1. MgGaN4 (space group Pmma): ML-DFT (r2SCAN) imaginary part of the interband dielectric function at 3 eV 1.29
2. tetragonal TaNiRhAu (space group I-4m2, #119): ML-DFT (r2SCAN) imaginary part of the interband dielectric function at 3 eV 26.3